Estimates, from a fitted model

Columns: ML-estimated volume per atom [Å³]; ML-estimated enthalpy of formation [eV/atom]; ML-estimated highest phonon frequency [cm⁻¹]; ML-estimated thermal conductivity [W/(m K)]; ML-estimated Debye temperature θ_D [kelvins]
Zr2Se3S11 | 23.7 -0.74 496 2.3 210
DyTl3 | 25.5 -0.33 121 34 140
Na2In2N3 | 14.36 -0.16 583 7.0 400
La3Rh4Al13 (No. 223) | 17.85 -0.75 381 9 410
SrTi(FeO3)2 | 11.22 -2.54 739 3.4 500
YMgNi | 20.9 -0.29 261 16 280
GdSbS | 24.2 -1.63 262 10 260
HfAl2Ag2Te9In2 | 31.6 -0.50 313 0.65 160
Cs2SnHgSe4 | 34.4 -0.86 249 0.44 130
LaMgSi2 | 21.7 -0.58 384 18 430
N4Nb5 | 11.66 -1.09 598 27 550
Na2Cu(TiO3)2 | 12.09 -2.54 816 2.4 460
AgB4H8N4 | 9.67 -0.40 3041 2.7 330
GeTe2C6Cl2F12 | 17.46 -1.29 1451 1.2 160
I8H5IrF2N3O | 23.1 -0.36 2074 0.9 130
Ti9H6Ge2 | 11.46 -0.53 1145 13 550